Approximate values from a learned model for real and hypothetical materials (not first-principles results).

TiNiZn (space group F-43m), neutral Ni vacancy, Ni-rich by ML-DFT-r2SCAN => formation energy E_f 1.7 eV